Estimates for ideal, clean interfaces

{"formula": "TaNi2 (001) (I4/mmm)/tungsten (100) (Im-3m) stack", "xc": "ML-predicted r2SCAN+rVV10", "ideal work of separation [J/m^2]": 6.1}
{"formula": "iridium monosilicide (101) (Pnma)/LaCd (111) (Pm-3m) stack", "xc": "ML-predicted r2SCAN+rVV10", "ideal work of separation [J/m^2]": 2.8}
{"formula": "Ru2Si (010) (Pnma)/Ba2ZnBi2 (011) (Ibam) stack", "xc": "ML-predicted r2SCAN+rVV10", "remark": "this method failed a lab check: work of separation", "ideal work of separation [J/m^2]": 2}
{"formula": "Fm-3m LaMg3(110) on Pnnm CaCl2(010)", "xc": "ML-predicted r2SCAN+rVV10", "remark": "this method failed a lab check: work of separation", "ideal work of separation [J/m^2]": 0.4}
{"formula": "BaCu2O2 (001) (I41/amd)/indium phosphide (110) (F-43m) stack", "xc": "ML-predicted r2SCAN+rVV10", "ideal work of separation [J/m^2]": 1.1}
{"formula": "dimolybdenum nitride (001) (I41/amd)/CaO2H2 (0001) (P-3m1) stack", "xc": "ML-predicted r2SCAN+rVV10", "remark": "this method failed a lab check: work of separation", "ideal work of separation [J/m^2]": 0.7}
{"formula": "cobalt aluminide (110) coating on TiAl-ended Ti3AlN (001)", "xc": "ML-predicted r2SCAN+rVV10", "remark": "this method has passed no lab check, and failed one on pairs that react", "ideal work of separation [J/m^2]": 3.5}
{"formula": "Pa-3 MgSe2(100) on P-4m2 InGaSb2(100) [zincblende (110)]", "xc": "ML-predicted r2SCAN+rVV10", "ideal work of separation [J/m^2]": 0.4}
{"formula": "tantalum triselenide (001) (P21/m)/barium sulfide (100) (Fm-3m) stack", "xc": "ML-predicted r2SCAN+rVV10", "remark": "this method failed a lab check: work of separation", "ideal work of separation [J/m^2]": 0.5}
{"formula": "chromium (110) (Im-3m)/magnesium metagermanate (110) (C2/c) stack", "xc": "ML-predicted r2SCAN+rVV10", "remark": "this method failed a lab check: work of separation", "ideal work of separation [J/m^2]": 1.8}
{"formula": "dizirconium silicide (101) (I4/mcm)/iridium (100) (Fm-3m) stack", "xc": "ML-predicted r2SCAN+rVV10", "ideal work of separation [J/m^2]": 5.6}
{"formula": "NbRh3 (110) (Pm-3m)/yttrium monosilicide (111) (Cmcm) stack", "xc": "ML-predicted r2SCAN+rVV10", "ideal work of separation [J/m^2]": 3.9}
{"formula": "yttrium (0001) coating on molybdenum disilicide (101)", "xc": "ML-predicted r2SCAN+rVV10", "remark": "this method has passed no lab check, and failed one on pairs that react", "ideal work of separation [J/m^2]": 3.4}
{"formula": "Pm-3m Pd3Sn(110) on Fm-3m CaSe(100)", "xc": "ML-predicted r2SCAN+rVV10", "remark": "this method failed a lab check: work of separation", "ideal work of separation [J/m^2]": 1.4}
{"formula": "Pm-3m NbRh3(100) on R-3m B6O(0001)", "xc": "ML-predicted r2SCAN+rVV10", "remark": "this method failed a lab check: work of separation", "ideal work of separation [J/m^2]": 4.1}
{"formula": "Pnma TiB(001) on P63/mmc NbSe2(0001)", "xc": "ML-predicted r2SCAN+rVV10", "ideal work of separation [J/m^2]": 2.3}